Predictions of a model fitted to DFT for materials that may not exist (not simulated directly).

Crystal & Theory & Interface energy [J m⁻²] \\
\hline
BeTe(110) covered by PtGe2 & ML-r²SCAN & 0.9 \\
AlGaN2(0001) covered by Mo3Si & ML-r²SCAN & 1.8 \\
diamond(001) covered by ScIn3 & ML-r²SCAN & 3.8 \\
InAs(110) covered by Ta & ML-r²SCAN & 0.2 \\
InAlAs2(001) covered by Sc3CoC4 & ML-r²SCAN & -0.2 \\
Lu on ZnO(10-10) & ML-r²SCAN & -7.1 \\
ZnO(10-10) covered by HfSi & ML-r²SCAN & -1.1 \\
V on In2AsP(001) & ML-r²SCAN & -0.3 \\
GaAs(001) covered by RhO2 & ML-r²SCAN & -2.4 \\
AlGaN2(000-1) covered by AuAl2 & ML-r²SCAN & 1.2 \\
InGaP2(110) covered by LaIr2 & ML-r²SCAN & 0.0 \\
c-BN(001) covered by GdSi & ML-r²SCAN & 3.2 \\
AlN(0001) covered by Ni2Ga3 & ML-r²SCAN & 2.2 \\
VCoSi on AlGaSb2(001) & ML-r²SCAN & 1.7 \\
GaAs(001) covered by Zr5Ge3 & ML-r²SCAN & 0.1 \\
AlP(110) covered by MgY & ML-r²SCAN & -1.0 \\
InGaAs2(110) covered by ScPt3 & ML-r²SCAN & 0.6 \\
Ga2AsP(110) covered by CrP2 & ML-r²SCAN & 1.4 \\
Y3Si5 on Ga2AsSb(110) & ML-r²SCAN & 0.0 \\
GaN(0001) covered by Pd2Ge & ML-r²SCAN & 1.8 \\
AlGaN2(000-1) covered by W & ML-r²SCAN & 1.9 \\
Si(001) covered by Ta2C, with Cl segregation & ML-r²SCAN & 1.2 \\
AlGaAs2(110) covered by α-FeSi2 & ML-r²SCAN & 1.8 \\
GaN(0001) covered by TiAl3 & ML-r²SCAN & -0.9 \\
InAs(001) covered by Au3Cu & ML-r²SCAN & 0.6 \\
Si(001) covered by NbSn2, with Mg segregation & ML-r²SCAN & 1.0 \\
AlN(0001) covered by Ru2B3 & ML-r²SCAN & 1.9 \\
Pd2Ga on In2AsP(110) & ML-r²SCAN & 0.7 \\
CdSe(0001) covered by NbAu2 & ML-r²SCAN & 0.8 \\
ZnSe(001) covered by RuGa & ML-r²SCAN & 0.9 \\
4H-SiC(000-1) covered by TaSn2 & ML-r²SCAN & 1.7 \\
FeCo2Al on Si(001) & ML-r²SCAN & 1.9 \\